Estimates, from a fitted model

For each compound: ML-estimated ionization energy [eV]; ML-estimated formation enthalpy [eV/atom]; ML-estimated Debye temperature θ_D [K]; ML-estimated forbidden gap [electron volts]; ML-estimated melting point [K]
Zn1.4Sn0.6N2, 5.67 -0.13 460 1.42 1579
SnH5C0.99O0.01Br3N2, 6.12 -0.40 170 2.53 472
Rb3TlBr6, 6.44 -1.46 110 2.40 667
LiAl(NH2)4, 5.60 -0.52 500 5.11 630
I4/mmm BaBe2P2, 3.90 -0.85 430 1.15 1925
Al4Sn3, 4.74 0.01 290 0.59 660
SiH6CBr3N, 6.70 -0.55 180 4.30 402
SrMg2P2, 4.59 -1.13 420 2.09 1838
TeCl2, 6.64 -0.51 150 2.32 481
NiPdS3, 5.72 -0.39 320 0.33 1038
CaCd2N2, 4.43 -0.33 380 1.23 1450
TeHCl3, 7.07 -0.51 150 2.78 334
SeH6NHgI3, 5.71 -0.32 130 1.82 505
K2Ca2BiI9, 6.65 -1.31 120 2.40 793
Ba2LiCI3N2, 5.63 -1.30 150 3.65 1001
Fm-3m Ca2HoSbO6, 6.75 -3.05 510 4.15 2452